Machine-learning estimates, not calculations

Crystal  Case  Functional  Remark  Transition level above valence band (0/-1) [eV]
rock-salt MgO  B-on-Mg substitution immediately neighbouring a single Co interstitial  ML-HSE06  shallow levels aren't counted  6